ML-r²SCAN predicts that orthorhombic CaBi2Ta2Te9 in Cmc21 has an optical permittivity ε_opt of 16.8.
ML-r²SCAN gives NaInSnF6 in P42nm an optical permittivity ε_opt of 2.47.
ML-r²SCAN gives monoclinic ordered AgSe0.5S1.5 in P21/c a high-frequency dielectric constant ε∞ (r2SCAN) of 7.72.
ML-HSE gives orthorhombic Fe2AlCrO6 in Pna21 an optical permittivity ε_opt of 4.71.
ML-HSE gives monoclinic SnZrF6 in C2/m an optical permittivity ε_opt of 2.58.
ML-r²SCAN gives orthorhombic MgAl2S4 in Imma a high-frequency dielectric constant ε∞ (r2SCAN) of 5.07.
ML-r²SCAN gives monoclinic Ba2Lu(BO3)2Cl in C2/c a high-frequency dielectric constant ε∞ (r2SCAN) of 3.10.
ML-HSE predicts that monoclinic K3DyB4O9 in C2/m has an optical permittivity ε_opt of 2.50.